Machine-learning estimates, not calculations

Task: estimate the ML-predicted r²SCAN+rVV10 result for an orthorhombic Ru5Si3(100)/tetragonal SnF4(001) stack (remark: this method failed a lab check: work of separation).
Answer: work of separation (WoS) 1 J/m^2

Q: What does ML-predicted r²SCAN+rVV10 give for a body-centered cubic V(110)/hexagonal InGaO3(0001) stack (remark: this method failed a lab check: work of separation)?
A: The work of separation (WoS) is 3.9 J/m^2.

Q: What does ML-predicted r²SCAN+rVV10 give for Fm-3m Rb2Te(110) on R-3c GaF3(10-14)?
A: The work of separation (WoS) is 0.8 J/m^2.

Task: estimate the ML-predicted r²SCAN+rVV10 result for a B1 LuN(100)/cubic antiperovskite K3OI(100) stack.
Answer: work of separation (WoS) 0.9 J/m^2